Estimates, from a fitted model

Columns: ML-estimated volume per atom V₀ [Å³]; ML-estimated Debye temperature [K]
MoAs2H8O4 (Pnma) | 11.12, 255
CoBHO$_3$ | 8.93, 562
Cr2Cd0.967Ga0.022S0.2Se3.8 (Fd-3m) | 21.9, 236
Br$_3$FeH$_9$N$_3$ | 12.63, 254
Cd3H14Se3N2O16 | 10.72, 282
KTaB$_2$S$_6$ | 21.5, 227
Ni$_3$(PO$_4$)F | 10.66, 493
Na$_3$N$_2$ | 15.95, 372